Approximate values from a learned model for materials that may not exist (not calculations)

crystal  functional  remark  Schottky barrier Φ_n [eV]
Fm-3m NiSi2(111) on F-43m GaP(111)B  ML-r²SCAN+rVV10 with HSE06 band edges  this method failed a lab check  1.41
Nb5Se4(110) (I4/m)/calcium sulfate (001) (Cmcm) contact, lattice match 3  ML-r²SCAN+rVV10 with HSE06 band edges  this method failed a lab check  3.18
Zr3Al3C5(0001) (P63/mmc)/boron(01-12) (R-3m) contact  ML-r²SCAN+rVV10 with HSE06 band edges  this method failed a lab check  1.39
ZrRh3(100) (Pm-3m)/barium magnesium tungstate (100) (Fm-3m) contact  ML-r²SCAN+rVV10 with HSE06 band edges  this method failed a lab check  0.74
P63/mmc Ru(10-10) on I41/a ZrGeO4(001)  ML-r²SCAN+rVV10 with HSE06 band edges  this method failed a lab check  1.72
scandium trialuminide (100) (Pm-3m)/4H silicon carbide (10-10) contact  ML-r²SCAN+rVV10 with HSE06 band edges  this method failed a lab check  1.64
ZrIr3(100) (Pm-3m)/tin disulfide (0001) (P-3m1) contact  ML-r²SCAN+rVV10 with HSE06 band edges  this method failed a lab check  0.66
Pnnm NiSb2(110) on F-43m AlSb(100)  ML-r²SCAN+rVV10 with HSE06 band edges  this method failed a lab check  1.14